Surrogate-model predictions

crystal; symmetry; system; method; remark; result
α-Al2O3; R-3c; Li on Al's site next to interstitial O; ML-DFT-HSE06; shallow levels aren't counted; charge-state transition level (2+/1+) referenced to the VBM 0.44 eV
bixbyite In2O3; No. 206; Cr_i–Nb_In pair; surrogate DFT-HSE06; shallow levels aren't counted; charge-state transition level (4+/3+) referenced to the VBM 1.51 eV
c-Si; -; Ge_Si–Ag_Si pair; ML-DFT-HSE06; shallow levels aren't counted; charge-state transition level (1+/0) referenced to the VBM 0.19 eV
ZnTe; F-43m; Cl on Te's site next to Nb on Zn's site; ML-estimated DFT-HSE06; shallow levels aren't counted; charge-state transition level (0/1-) referenced to the VBM 2.01 eV
monoclinic HfO2; -; Sr_Hf–Ba_Hf pair; ML-estimated DFT-HSE06; shallow levels aren't counted; charge-state transition level (0/2-) referenced to the VBM 1.55 eV
cubic BAs; No. 216; C_i–Cd_B pair; surrogate DFT-HSE06; shallow levels aren't counted; charge-state transition level (1+/1-) referenced to the VBM 0.69 eV
HfZrO4; Pc; Sr on Hf's site next to interstitial F, an ordered alloy; ML-estimated DFT-HSE06; shallow levels aren't counted; charge-state transition level (1+/0) referenced to the VBM 0.63 eV
cubic Y2O3; Ia-3; Cl on O's site next to Si on Y's site; ML-predicted DFT-HSE06; shallow levels aren't counted; charge-state transition level (2+/0) referenced to the VBM 4.4 eV
4H-SiC; -; Sn_C–Cl_C pair; ML-DFT-HSE06; shallow levels aren't counted; charge-state transition level (1+/0) referenced to the VBM 2.56 eV
β-Si3N4; P63/m; Ti on Si's site next to interstitial Cr; ML-DFT-HSE06; shallow levels aren't counted; charge-state transition level (3+/2+) referenced to the VBM 0.12 eV
zircon-type HfSiO4; -; K_i–Fe_Hf pair; estimated DFT-HSE06; shallow levels aren't counted; charge-state transition level (0/1-) referenced to the VBM 3.69 eV
diamond-cubic Ge; No. 227; vanadium in an interstitial position next to substitutional Te; surrogate DFT-HSE06; shallow levels aren't counted; charge-state transition level (3+/2+) referenced to the VBM 0.09 eV
2H-WSe2; -; Mo_W–C_Se pair; surrogate DFT-HSE06; shallow levels aren't counted; charge-state transition level (0/1-) referenced to the VBM 0.5 eV
alpha-quartz SiO2; -; O_i–C_i pair; ML-predicted DFT-HSE06; shallow levels aren't counted; charge-state transition level (1-/2-) referenced to the VBM 6.48 eV
diamond (C); -; Zr_C–Mg_C pair; ML-estimated DFT-HSE06; shallow levels aren't counted; charge-state transition level (1+/0) referenced to the VBM 0.96 eV
β-Ga2O3; C2/m; Zn on Ga's site next to interstitial Co; ML-predicted DFT-HSE06; shallow levels aren't counted; charge-state transition level (1+/0) referenced to the VBM 3.05 eV
alpha-quartz GeO2; No. 152; S_O–Hf_Ge pair; estimated DFT-HSE06; shallow levels aren't counted; charge-state transition level (1+/0) referenced to the VBM 2 eV
monoclinic ZrO2; No. 14; Si_Zr–Li_Zr pair; ML-DFT-HSE06; shallow levels aren't counted; charge-state transition level (0/1-) referenced to the VBM 1.08 eV
wurtzite GaN; -; Cr_i–Al_Ga pair; surrogate DFT-HSE06; shallow levels aren't counted; charge-state transition level (3+/2+) referenced to the VBM 0.58 eV
cassiterite (SnO2); -; Si_Sn–C_O pair; ML-estimated DFT-HSE06; shallow levels aren't counted; charge-state transition level (6+/4+) referenced to the VBM 1.07 eV
2H-MoS2; P63/mmc; C on S's site next to I on S's site; ML-DFT-HSE06; shallow levels aren't counted; charge-state transition level (1+/0) referenced to the VBM 0.23 eV
Ga1 In1 O4 Zn1; No. 10; Sr_In–Se_O pair, compositionally ordered alloy; estimated DFT-HSE06; shallow levels aren't counted; charge-state transition level (4+/3+) referenced to the VBM 0.09 eV
w-AlN; -; W_Al–As_N pair; ML-DFT-HSE06; shallow levels aren't counted; charge-state transition level (1+/0) referenced to the VBM 3.85 eV
fluorite CaF2; -; N_F–N_F pair; ML-estimated DFT-HSE06; shallow levels aren't counted; charge-state transition level (2-/4-) referenced to the VBM 6.43 eV
CuAu-type In0.5Ga0.5As; -; Li_In–Al_In pair, compositionally ordered alloy; ML-DFT-HSE06; shallow levels aren't counted; charge-state transition level (0/1-) referenced to the VBM 0.03 eV
zinc-blende InP; F-43m; Ga on P's site next to Sn on In's site; ML-predicted DFT-HSE06; shallow levels aren't counted; charge-state transition level (1+/0) referenced to the VBM 0.47 eV
cubic Sc2O3; No. 206; La_Sc–F_O pair; estimated DFT-HSE06; shallow levels aren't counted; charge-state transition level (1+/1-) referenced to the VBM 5.13 eV
hexagonal La2O3; No. 164; Fe_i–As_La pair; ML-estimated DFT-HSE06; shallow levels aren't counted; charge-state transition level (4+/2+) referenced to the VBM 2.21 eV
wurtzite ZnO; No. 186; Zn_i–Ta_Zn pair; ML-estimated DFT-HSE06; shallow levels aren't counted; charge-state transition level (2+/1+) referenced to the VBM 2.24 eV
zinc-blende GaSb; -; Fe_i–F_Sb pair; surrogate DFT-HSE06; shallow levels aren't counted; charge-state transition level (1-/2-) referenced to the VBM 0.68 eV
rutile TiO2; P42/mnm; N on O's site next to Sc on Ti's site; ML-predicted DFT-HSE06; shallow levels aren't counted; charge-state transition level (6+/4+) referenced to the VBM 0.75 eV
cubic BN; -; Fe_i–Sn_B pair; estimated DFT-HSE06; shallow levels aren't counted; charge-state transition level (1+/0) referenced to the VBM 4.34 eV